# Machine-learning estimates for materials that may not exist (not first-principles results)

When CsH (cesium hydride) (No. 221) is calculated with ML-DD-r²SCANH with spin-orbit coupling, the predicted bandgap energy is 4.66 eV.
When a hafnium/germanium(100) stack is calculated with ML-r²SCAN with HSE06 band edges (remark: this method failed a lab check), the n-type Schottky barrier height is 0.40 eV.